Estimates, from a fitted model

# ML-estimated bulk modulus [GPa]; ML-estimated volume per atom [Å³ per atom]; ML-estimated formation enthalpy [eV per atom]; ML-estimated melting temperature [kelvins]
Pt17Nb2, 271 15.16 -0.28 1948
SrZnGe2O6, 97 12.78 -2.27 1528
Al3EuBa3P6, 54 25.8 -1.17 1765
GaMg2VN4, 143 11.82 -0.96 1869
CoN6, 20.2 13.81 0.62 486
Mg2.8Zn0.2Sb2, 40.0 26.2 -0.47 1177
TiDy2O5, 141 13.65 -3.72 2352
NiCoSb6 (Im-3, cubic), 90 23.2 -0.15 962
LaNiIrRe, 159 17.68 -0.37 1692
Co4Si2O9H2, 101 10.50 -1.91 1386
Fe2.85Co0.15O1.1, 144 11.16 -0.63 1411
Sc4AsS2, 94 19.21 -1.70 1978
Pd4B3, 188 11.20 -0.26 1398
Au2Sb3, 70 24.2 -0.06 713
HgKPO4 (P-421m, tetragonal), 53 14.93 -2.02 1000
VNdCa6Se6O22, 58 15.04 -2.25 1283
FeCoRhRe, 247 12.86 -0.07 1698
RuFe3N (Pm-3m, cubic), 193 11.19 -0.06 1399
Pr6Lu4Ge6O27, 119 14.00 -3.14 1992
Pd2Rh, 212 14.39 0.04 1829
Bi12Li2Se19, 43.4 27.6 -0.41 991
Er(SO3)F, 52 14.52 -2.77 1071
Bi2Zn2Ba, 42.6 29.6 -0.49 1099
NiB4, 227 7.44 -0.13 1688